Formula, Symmetry, Method, Reflectivity for light of wavelength 633 nm [%]
YMnCoSi2, I-4m2, ML-r2SCAN, 49
ThCu2Ga3, P6/mmm, ML-r2SCAN, 64
ordered Mg0.625Zn0.375, I4/mcm, ML-r2SCAN, 87
Ba3CaP3Au5, I-43m, ML-r2SCAN, 38
Pt7CuGa7MnSc16, R3m, ML-r2SCAN, 49
Ti4IrZn3, P4/mmm, ML-r2SCAN, 57
Sr3V6Ga2Ge2C2, Immm, ML-r2SCAN, 48
Fe22Si6Ni3B6, P2221, ML-r2SCAN, 55